{"compound": "amorphous SiO2/HfO2 with an oxide layer of Bi", "method": "ML-DFT-r2SCAN", "remark": "a learned potential made the glass; this method failed a lab check; the HfO2 is largely crystalline", "change in threshold voltage [V]": -0.719}
{"compound": "amorphous SiO2/HfO2 with an oxide layer of 75% Nb and 25% Sc", "method": "ML-DFT-r2SCAN", "remark": "a learned potential made the glass; this method failed a lab check; the HfO2 is largely crystalline", "change in threshold voltage [V]": -0.144}
{"compound": "SiO₂/HfO₂ (amorphous, oxide dipole layer with La/Ba = 50/50)", "method": "ML-DFT-r2SCAN", "remark": "a learned potential made the glass; this method failed a lab check; the HfO2 is largely crystalline", "change in threshold voltage [V]": -1.065}
{"compound": "SiO₂/HfO₂ (amorphous, oxide dipole layer with Y/Pr = 75/25)", "method": "ML-DFT-r2SCAN", "remark": "a learned potential made the glass; this method failed a lab check; the HfO2 is largely crystalline", "change in threshold voltage [V]": -0.457}
{"compound": "SiO₂/HfO₂ (amorphous, oxide dipole layer with Tm/P = 75/25)", "method": "ML-DFT-r2SCAN", "remark": "a learned potential made the glass; this method failed a lab check; the HfO2 is largely crystalline", "change in threshold voltage [V]": -0.260}
{"compound": "amorphous SiO2/HfO2 with an oxide layer of 75% Mg and 25% Na", "method": "ML-DFT-r2SCAN", "remark": "a learned potential made the glass; this method failed a lab check; the HfO2 is largely crystalline", "change in threshold voltage [V]": -0.754}
{"compound": "SiO₂/HfO₂ (amorphous, oxide dipole layer with In/Sr = 50/50)", "method": "ML-DFT-r2SCAN", "remark": "a learned potential made the glass; this method failed a lab check; the HfO2 is largely crystalline", "change in threshold voltage [V]": -0.776}
{"compound": "SiO₂/HfO₂ (amorphous, oxide dipole layer with Nb/Sn = 75/25)", "method": "ML-DFT-r2SCAN", "remark": "a learned potential made the glass; this method failed a lab check; the HfO2 is largely crystalline", "change in threshold voltage [V]": -0.217}